A fitted model's guesses for known or invented materials (not simulated directly)

Ag(111)–1L ZrS2 interface | ML-r²SCAN+rVV10 | unrelaxed work of separation W_sep: 0.9 J m-2
RbTbSe2(10-11) [R-3m]/GaSb(110) [F-43m] interface | ML-r²SCAN+rVV10 with HSE06 band edges (remark: 4f levels left out) | valence band offset Ev(RbTbSe2) − Ev(GaSb): -1.4 eV
Sn5Ti7Se24 (space group P1) | ML-r²SCANh | low-frequency dielectric constant: 24
Ti3Ga on amorphous Al2O3 | ML-r2SCAN (remark: a learned potential made the glass; this method failed a lab check) | effective work function of the metal on the dielectric: 3.8 eV
InPdNiGa (space group F-43m), Pd_Ni + Ni_Pd antisite pair, charge: 0 | ML-r2SCAN | formation energy of a close antisite pair: 0.1 eV
MgPt6Sn (space group Cmmm) | ML-r2SCAN | Drude plasma frequency: 4.1 eV
amorphous Sb9S10Ga4Se77 | an ML model of a learned potential | mass density ρm: 4.2 g cm⁻³
Fe14PdPtRh7 (space group P-31m) | ML-r2SCAN | estimated VBM–CBM gap: 0.0 eV